ML-DFT-r2SCAN predicts that the InAlAs2(001)/Ti2Pd interface has an interface energy of 0.20 J/m². ML-r²SCAN+U on a learned potential's paths gives O migration by the interstitial mechanism in YTiO3 in Pnma (charge: -2, path: the easiest) a migration barrier of 0.37 eV. ML-r²SCAN+D4 gives Cd(OH)Cl in P-3m1 (remark: without LO-TO splitting) a top optical phonon of 3775 cm-1. ML-r²SCAN with hybrid band edges gives the InGaAs2/a-Hf0.8B0.2O1.9 interface (remark: a learned potential made the glass; this method failed a lab check) an electron barrier of 3.09 eV. ML-r²SCAN+rVV10 predicts that monoclinic TeAu6Se3F3 in C2 (remark: without LO-TO splitting) has a top optical phonon of 351 cm-1. ML-r²SCAN+rVV10 predicts that rhombohedral KSmTe2 in R-3m (remark: without LO-TO splitting) has a top optical phonon of 152 cm-1. ML-DFT-r2SCAN gives the Li–Ge antisite pair in trigonal Li3Rh2Ge in P-3m1 (charge: 0) an energy to exchange two nearby atoms of 1.03 eV. ML-r²SCAN+rVV10 gives rhombohedral BaSiF6(11-20)/orthorhombic Rh2S3(100) (remark: this method failed a lab check) a work of separation of 0.39 J/m². ML-DFT-r2SCAN gives rhombohedral ordered CoGe0.25Si0.75 in R3 an energy of formation of -0.34 eV/atom. ML-r²SCAN+rVV10 with HSE06 band edges predicts that P63mc AlN(11-20) on Imma SiB3(100), fit 2 has a valence offset (film less substrate) of -2.07 eV. an ML model of a learned potential predicts that Si21.1La9.3Y5.4O64.2 glass has a density of 3.89 g/cm³. ML-r²SCAN+rVV10 gives cubic GeTe(100)/scheelite-type CaWO4(001) (remark: this method failed a lab check) a work of separation of 0.34 J/m². ML-r²SCAN+rVV10 gives hexagonal Sc5Ir2Sb2 in P6_122 a predicted band gap of 0.00 eV. ML-DFT-HSE06 predicts that tetragonal BaAu11In in P-4m2 has a predicted band gap of 0.00 eV. ML-HSE06 with spin–orbit coupling gives In0.8125Al0.1875As0.5P0.5/Hg0.5Cd0.5S, strained to MgSe (110) (remark: this method failed a lab check) an electron barrier from the first layer into the second of -0.69 eV. ML-DFT-HSE06 predicts that LiBaAcIrO6 in F-43m has an electronic permittivity of 5.27.